Estimated by a model fitted to DFT

ML-estimated r²SCAN+rVV10 predicts that BeS (100) covered by Sr3SiO (010) has a work of separation W_sep of 2.19 J/m2.

ML-estimated r²SCAN+rVV10 gives P42/mnm Ti2N(110) on Fm-3m Ir(110) a work of separation W_sep of 6.76 J/m2.

ML-estimated r²SCAN+rVV10 gives PrAlO3 (01-12) covered by tetragonal ZrO2 (100) a work of separation W_sep of 1.87 J/m2.

ML-estimated r²SCAN+rVV10 gives PbI2 (0001) [4H polytype] covered by CaTiO3 (010) a work of separation W_sep of 0.32 J/m2.

ML-estimated r²SCAN+rVV10 predicts that AgYTe2 (001) covered by Ba2OTe (001) has a work of separation W_sep of 0.51 J/m2.

ML-estimated r²SCAN+rVV10 gives Ir(001) on ZnTiO3(0001) (ilmenite structure) (remark: this method failed a lab check: a work of adhesion's change between two substrates) a work of separation W_sep of 1.32 J/m2.

ML-estimated r²SCAN+rVV10 gives F-43m SiC(100) on P42/nmc HgI2(001) a work of separation W_sep of 1.94 J/m2.

ML-estimated r²SCAN+rVV10 gives TiO2 (100) [P42/mnm] covered by ZrTe (10-11) (remark: this method failed a lab check: work of separation) a work of separation W_sep of 1.65 J/m2.

ML-estimated r²SCAN+rVV10 gives the Sr-terminated SrVO3 (001)–Ca (001) interface (remark: this method has passed no lab check, and failed one on pairs that react) a work of separation W_sep of 0.85 J/m2.

ML-estimated r²SCAN+rVV10 predicts that Bi2SiO5 (110) covered by IrGe (101) (remark: this method failed a lab check: work of separation) has a work of separation W_sep of 1.22 J/m2.

ML-estimated r²SCAN+rVV10 predicts that P63/mmc Ru(10-11) on Pnma Co2Si(100) has a work of separation W_sep of 4.96 J/m2.

ML-estimated r²SCAN+rVV10 gives SnF4 (001) covered by BaSrTi2O6 (110) [perovskite (100)] a work of separation W_sep of 0.65 J/m2.

ML-estimated r²SCAN+rVV10 gives Fd-3m ZrMo2(100) on Pnma PtGe(001) a work of separation W_sep of 3.95 J/m2.

ML-estimated r²SCAN+rVV10 predicts that Fm-3m SrF2(110) on P63/mmc SrCuAs(10-12) has a work of separation W_sep of 0.83 J/m2.

ML-estimated r²SCAN+rVV10 gives MgH2 (110) covered by CdZnTe2 (001) [zincblende (100)] a work of separation W_sep of 0.57 J/m2.

ML-estimated r²SCAN+rVV10 predicts that CdZnTe2 (100) [zincblende (110)] covered by RbIO3 (11-20) has a work of separation W_sep of 0.58 J/m2.

ML-estimated r²SCAN+rVV10 gives TiAl(101) on MgGa2O4(001) (spinel structure) (remark: this method failed a lab check: a work of adhesion's change between two substrates) a work of separation W_sep of 1.27 J/m2.

ML-estimated r²SCAN+rVV10 predicts that LaMg2 (111) covered by AuSn (0001) has a work of separation W_sep of 3.04 J/m2.

ML-estimated r²SCAN+rVV10 predicts that Pm-3m ScPd3(100) on Pm-3m TbHg(100) has a work of separation W_sep of 3.37 J/m2.

ML-estimated r²SCAN+rVV10 gives the CaMoO4 (001)–Zr (0001) interface (remark: this method failed a lab check: a work of adhesion's change between two substrates) a work of separation W_sep of 2.79 J/m2.

ML-estimated r²SCAN+rVV10 predicts that Fm-3m Ir(111) on F-43m BeS(111)B (remark: this method failed a lab check: work of separation) has a work of separation W_sep of 1.91 J/m2.

ML-estimated r²SCAN+rVV10 predicts that Ca3Ti2O7 (100) covered by TaIr3 (100) (remark: this method failed a lab check: work of separation) has a work of separation W_sep of 2.92 J/m2.

ML-estimated r²SCAN+rVV10 predicts that MoC (10-11) covered by Tm (10-11) has a work of separation W_sep of 3.65 J/m2.

ML-estimated r²SCAN+rVV10 gives Fd-3m Ge(110) on R-3m SrCN2(11-20) a work of separation W_sep of 0.94 J/m2.